Estimated by a model fitted to DFT

Task: estimate the estimated r2SCAN+rVV10 result for cubic Ti3InN(100) on top of tetragonal InGaAs2(100) [zincblende (110)] (remark: this method failed a lab check: work of separation).
Answer: work of separation 2.09 J/m²

Q: What does estimated r2SCAN+rVV10 give for cubic LaH2(110) on top of orthorhombic TiSi(001)?
A: The work of separation is 1.57 J/m².